ML estimates (not simulated directly):

ML-HSE06 run on Np₂SbS₂ (P2₁/m, monoclinic) finished: estimated energy gap = 0.00 eV